Approximate values: calculated results with some random noise added.

Evaluating the 3D migration barrier for Sbᵢ diffusion in zinc-blende ZnSe (triply positive) with approximate DFT-HSE06 gives about 0.49 eV.
For the 3D migration barrier for Na migration by the interstitial mechanism in GaSb (F-43m, zinc-blende, charge +1), the approximate DFT-HSE06 value is 1.31 eV.
In approximate DFT-HSE06, the 3D migration barrier associated with Moᵢ diffusion in diamond-cubic Ge (singly positive, unpaired electrons: 1) (remark: The search reached its limit of time before it had tried every likely hop, so a lower path is likelier than usual; The program warned of excitonic_instability at the lowest form or on the highest hop, so an electronic state may not be the lowest; If the spin changes on the way, to 3 unpaired electrons, the barrier in r2SCAN could be as low as 0.68 eV; If the spin changes on the way, to 5 unpaired electrons, the barrier in r2SCAN in the smaller cell could be as low as 0.83 eV) is about 1.4 eV.
With the approximate DFT-HSE06 functional, the 3D migration barrier for Zrᵢ diffusion in rock-salt MgO (net charge +4) (remark: 1 of the search's elastic bands or relaxations gave no result, which could hide a lower path; r2SCAN's barrier changed by -0.43 eV from the smaller supercell to the larger, so it may not be converged in the cell's size) works out to 3.7 eV.
For Snᵢ diffusion in bulk 2H-MoS₂ (net charge 0, unpaired electrons: 2) (remark: r2SCAN's barrier changed by -0.24 eV from the smaller supercell to the larger, so it may not be converged in the cell's size; In r2SCAN, at the lowest form, 2.0 electrons are in levels that lie above the host's conduction edge or under 0.15 eV below it, so they may be the host's, and the defect may not hold this charge there; In r2SCAN, at the highest saddle, 1.0 electrons are in levels that lie above the host's conduction edge or under 0.15 eV below it, so they may be the host's, and the defect may not hold this charge there; If the spin changes on the way, to 0 unpaired electrons, the barrier in r2SCAN could be as low as 0.82 eV), approximate DFT-r2SCAN gives the migration energy for two-dimensional diffusion in the (0 0 1) plane as 1.3 eV.
Next is Pt migration by the interstitial mechanism in MgO (Fm-3m, rock-salt, charge +2), where approximate DFT-HSE06 puts the 3D migration barrier at about 0.72 eV.
Based on approximate DFT-r2SCAN, the 3D migration barrier for Fe migration by the vacancy mechanism in BN (F-43m, zinc-blende, on B's site, paired with a vacancy of B, charge -3, unpaired electrons: 1) is estimated at about 4.8 eV.
Based on approximate DFT-r2SCAN, the barrier to migration in the [1 2 1̄] direction for Mnᵢ diffusion in rhombohedral LaAlO₃ (net charge 0, unpaired electrons: 1) is estimated at 2.42 eV.
The 3D migration barrier for diffusion of the Nb_Rh-V_Rh complex in fcc Rh, according to approximate DFT-r2SCAN, is about 1.6 eV.
[approximate DFT-r2SCAN] The barrier to migration in the [0 0 1] direction for Cuᵢ diffusion in α-quartz GeO₂ (doubly positive, unpaired electrons: 1) is about 0.37 eV.
The 3D migration barrier obtained with approximate DFT-r2SCAN for diffusion of the Ca_Y-V_Y complex in bixbyite Y₂O₃ (net charge -4) (remark: The guest and the vacancy have formal charges of one sign, so they may repel, and be kept together only by the definition) is about 3.08 eV.
At the approximate DFT-r2SCAN level, the migration energy for two-dimensional diffusion in the (0 0 1) plane for Cr migration by the interstitial mechanism in SnO (P4/nmm, tetragonal, charge 0, unpaired electrons: 2) (remark: At the lowest form or the saddle a carrier is only weakly bound, and spreads over much of the supercell; If the spin changes on the way, to 4 unpaired electrons, the barrier in r2SCAN in the smaller cell could be as low as 1.52 eV) is 2.32 eV.
